# ML estimates for materials that may not exist

We ran ML-DFT (r2SCAN) on a neutral vacancy on the Mn sublattice (V_{Mn}) in Mn2NiFe (#216) (Mn-rich) and found that its E_form is 1.0 eV.
We ran ML-DFT (r2SCAN) on a neutral vacancy on the P sublattice (V_{P}) in Ba9Zr4Sc2As4P2 (#71) (P-rich) and found that its E_form is 4.1 eV.
We ran ML-DFT (r2SCAN) on a neutral N vacancy in MnAl2GeN4 (Pmn21) (N-rich) and found that its E_form is 4.0 eV.
We ran ML-DFT (r2SCAN) on a neutral vacancy on the N sublattice (V_{N}) in YZr4N2 (#166) (N-rich) and found that its E_form is 4.4 eV.
When a neutral vacancy on the Cu sublattice (V_{Cu}) in CuAuZn2As4 (#82) (Cu-rich) is calculated with ML-r²SCAN+rVV10, the E_form is 0.7 eV.
When a neutral vacancy on the Ca sublattice (V_{Ca}) in Ca2GeS4 (#123) (Ca-rich) is calculated with ML-DFT (r2SCAN), the E_form is 6.8 eV.
When a neutral vacancy on the P sublattice (V_{P}) in Ag3AlP2 (#72) (P-rich) is calculated with ML-r²SCAN+rVV10, the E_form is 1.9 eV.
When a neutral vacancy on the Ca sublattice (V_{Ca}) in calcium selenate (#63) (Ca-rich) is calculated with ML-DFT (r2SCAN), the E_form is 12.5 eV.
When a neutral vacancy on the Ni sublattice (V_{Ni}) in MgFe2NiC (#1) (Ni-rich) is calculated with ML-DFT (r2SCAN), the E_form is 1.4 eV.
When a neutral Zn vacancy in AgZnBSe3 (P63/m) (Zn-rich) is calculated with ML-r²SCAN+rVV10, the E_form is 2.4 eV.
We ran ML-DFT (r2SCAN) on a neutral vacancy on the Se sublattice (V_{Se}) in Bi6O8Se (#148) (Se-rich) and found that its E_form is 2.8 eV.
When a neutral W vacancy in W3Se2S12 (P-43m) (W-rich) is calculated with ML-DFT (r2SCAN), the E_form is 5.0 eV.
We ran ML-DFT (r2SCAN) on a neutral vacancy on the Ba sublattice (V_{Ba}) in Ba7InSb2O2 (#139) (Ba-rich) and found that its E_form is 1.1 eV.
When a neutral vacancy on the O sublattice (V_{O}) in Sr2Hf3O8 (#12) (O-rich) is calculated with ML-DFT (r2SCAN), the E_form is 7.0 eV.
We ran ML-DFT (r2SCAN) on a neutral vacancy on the Se sublattice (V_{Se}) in Ti2SeN2 (#36) (Se-rich) and found that its E_form is 2.7 eV.
We ran ML-DFT (r2SCAN) on a neutral vacancy on the O sublattice (V_{O}) in Ac2OsO6 (#14) (O-rich) and found that its E_form is 2.9 eV.
We ran ML-DFT (r2SCAN) on a neutral vacancy on the O sublattice (V_{O}) in iron(II) molybdate (#109) (O-rich) and found that its E_form is 4.1 eV.
When a neutral vacancy on the Mn sublattice (V_{Mn}) in TiMnRh6 (#123) (Mn-rich) is calculated with ML-DFT (r2SCAN), the E_form is 2.9 eV.
We ran ML-r²SCAN+rVV10 on a neutral vacancy on the Zn sublattice (V_{Zn}) in U12Zn4Co3Au (#166) (Zn-rich) and found that its E_form is 1.9 eV.
When a neutral vacancy on the Ru sublattice (V_{Ru}) in CsRu4Sn2 (#140) (Ru-rich) is calculated with ML-DFT (r2SCAN), the E_form is 0.8 eV.
When a neutral vacancy on the P sublattice (V_{P}) in EuInP (#129) (P-rich) is calculated with ML-r²SCAN+rVV10, the E_form is 2.4 eV.
We ran ML-hybrid DFT (HSE06) on a neutral S vacancy in CsTlGa2S4 (C2/c) (S-rich) and found that its E_form is 2.5 eV.
We ran ML-DFT (r2SCAN) on a neutral Ba vacancy in BaPtSi3 (I4mm) (Ba-rich) and found that its E_form is 3.7 eV.
We ran ML-DFT (r2SCAN) on a neutral vacancy on the Al sublattice (V_{Al}) in Ca7Nb6Al21 (#217) (Al-rich) and found that its E_form is 1.8 eV.
We ran ML-r²SCAN+rVV10 on a neutral vacancy on the Ti sublattice (V_{Ti}) in FeTiTe3 (#11) (Ti-rich) and found that its E_form is 3.2 eV.
We ran ML-DFT (r2SCAN) on a neutral vacancy on the O sublattice (V_{O}) in InWO (#166) (O-rich) and found that its E_form is 4.3 eV.
We ran ML-DFT (r2SCAN) on a neutral vacancy on the Si sublattice (V_{Si}) in KLaSi (#2) (Si-rich) and found that its E_form is 1.8 eV.
We ran ML-DFT (r2SCAN) on a neutral At vacancy in Sr2NAt (R-3m) (At-rich) and found that its E_form is 3.2 eV.
When a neutral vacancy on the Mn sublattice (V_{Mn}) in Mn23AlGe2C3 (#123) (Mn-rich) is calculated with ML-DFT (r2SCAN), the E_form is 0.9 eV.
When a neutral vacancy on the S sublattice (V_{S}) in NaScS2 (#12) (S-rich) is calculated with ML-DFT (r2SCAN), the E_form is 4.7 eV.
We ran ML-r²SCAN+rVV10 on a neutral vacancy on the Mn sublattice (V_{Mn}) in Mn2BeSnTeSe3 (#8) (Mn-rich) and found that its E_form is 1.5 eV.
We ran ML-DFT (r2SCAN) on a neutral vacancy on the C sublattice (V_{C}) in CSb7 (#160) (C-rich) and found that its E_form is 0.6 eV.